ML-r²SCAN with hybrid band edges gives a GaN channel with an a-Er₂Si₂O₇ dielectric (remark: a learned potential made the glass; this method failed a lab check; 4f levels left out) an electron barrier of 2.8 eV. ML-HSE06 predicts that trigonal AlCrCu₄Ga₂O₈ in P3̄m1 has an electronic permittivity of 4.9.